Surrogate-model predictions for real and hypothetical materials (not first-principles results).

formula	symmetry	method	mean electron mass [m_e]
SrLaCuTeSe2	Cmcm, #63	ML-r²SCAN+rVV10	0.8
K2NaTaS4	P2/m, #10	ML-r²SCAN+rVV10	0.8